Properties predicted by machine learning for known or invented materials

According to ML-DFT-r2SCAN, Br-doped Au at 550 K has a free energy of solute segregation to grain boundaries of -0.57 eV.
At the ML-HSE06 + SOC level, InSb/In0.75Al0.25As0.0625P0.9375 grown on GaSb(001) (remark: this method failed a lab check) shows a ΔE_c (In0.75Al0.25As0.0625P0.9375 relative to InSb) of -0.06 eV.
According to ML-r2SCAN+rVV10, Tl(0001) bonded to Al2SiO5(101) (remark: this method failed a lab check) has a work of separation W_sep of 0.39 J m⁻².
According to ML-DFT-r2SCAN, a (11-20) slab of trigonal Rh7Pd4GaAl4 (space group P31m) has an adsorption energy of H2O calculated with the r²SCAN functional of -0.72 eV.
According to ML-r2SCAN+rVV10, orthorhombic Cs2Gd2O5 (space group Imma) has a predicted band gap of 2.44 eV.
According to ML-DFT-r2SCAN, a (001) slab of tetragonal La4NaS5 (space group I4/m) has a workfunction of 2.02 eV.
According to ML-r2SCAN+U, monoclinic Ga2CoF9 (space group C2/m) has a shear modulus μ of 49 GPa.
According to ML-r2SCAN+rVV10 with HSE06 band edges, Sb2Se3(100)/cubic C(100) has a ΔE_v (Sb2Se3 relative to C) of 0.56 eV.
According to ML-r2SCAN with HSE06's shift, melt-quenched amorphous GeSiAsSe (atomic ratio Ge:Si:As:Se = 23:37:34:6) (remark: a learned potential made the glass; this method failed a lab check) has a predicted Tauc bandgap E_g of 0.93 eV.
According to ML-r2SCAN+rVV10 with HSE06 band edges, the Ni(111)/ML ZrSe2 contact (remark: this method failed a lab check) has an electron injection barrier of 0.30 eV.
According to ML-r2SCAN+U, triclinic FeZn4O5 (space group P-1) has a predicted band gap of 0.45 eV.
According to ML-r2SCAN+rVV10 with HSE06 band edges, the Ir(100)/ML PbI2 contact (remark: this method failed a lab check) has an electron injection barrier of 1.03 eV.